ML estimates for known or invented materials.

When the yttrium iridium gallium silicide Y2Ir4GaSi3 [Pnma] is calculated with ML-r2SCAN meta-GGA, the plasma frequency is 3.34 eV.
When the neutral Os vacancy in TbOs4Sn12 intermetallic [Im-3] (Os-rich regime) is calculated with ML-r2SCAN meta-GGA, the formation energy is 0.75 eV.
When the nickel rhodium sulfide Ni5RhS8 [F-43m] is calculated with ML-r2SCAN meta-GGA, the formation energy is -0.48 eV per atom.
When the (100) surface plane of YThCo2 intermetallic [I41md] is calculated with ML-r2SCAN meta-GGA, the surface energy is 1.18 J/m².
We ran ML-r2SCAN meta-GGA on V3Sn on H-terminated diamond(110) and found that its interface energy is 0.71 J/m².
We ran ML-r2SCAN meta-GGA on Ca3Mg2Rh4 intermetallic [C2/m] and found that its estimated band gap is 0.00 eV.
When a substitutional Si impurity at the N site in Al2Zn2PN5 [Pmmn] is calculated with ML-HSE06 hybrid DFT (remark: further charges may be stable), the transition level above valence band (0/-1) is 2.33 eV.
We ran ML-r2SCAN+rVV10 on a Pt2B(0001) [P63/mmc]/CuAu3(111) [Pm-3m] junction (remark: this method failed a lab check) and found that its work of separation is 3.13 J/m².
We ran ML-r2SCAN+rVV10 on amorphous Al64Sr22Hf14 oxide (remark: a learned potential made the glass) and found that its formation energy is -3.35 eV/atom.
When a dilute Co solute in Rh [Fm-3m] is calculated with ML-r2SCAN meta-GGA, the heat of solution from its element is 0.16 eV.
We ran ML-r2SCAN meta-GGA on the (210) surface of Sc2Si2O7 [Pnma] (from the bulk band edges) and found that its ionization potential is 8.00 eV.
When AlAgSi2P4 [Pmn21] is calculated with ML-HSE06+D3, the estimated band gap is 1.51 eV.
We ran ML-r2SCAN+D3 on a-As15Sb15Se70 (at.%) (remark: a learned potential made the glass) and found that its estimated gap without tail states is 1.31 eV.
When the Te_Pt + Pt_Te antisite pair in platinum telluride Pt4Te7 [P3m1] (charge: 0) is calculated with ML-r2SCAN meta-GGA, the energy to exchange two nearby atoms is 2.02 eV.
When the β-Ga2O3(100)/Ca3Au interface is calculated with ML-r2SCAN with HSE06 band edges (remark: this method failed a lab check), the electron barrier is 0.05 eV.
When an InxAl1−xAs (x = 0.5)/In0.125Al0.4375Ga0.4375Sb heterostructure grown on GaAs(001) is calculated with ML-HSE06+SOC (remark: this method failed a lab check), the electron barrier from the first layer into the second is -0.04 eV.